These calculated values have been blurred a little, so none is exact

polar orthorhombic HfO2 (Pca2_1), diffusion of interstitial W, q = +2 by approximate r2SCAN meta-GGA => migration energy along [1 0 0] 2.89 eV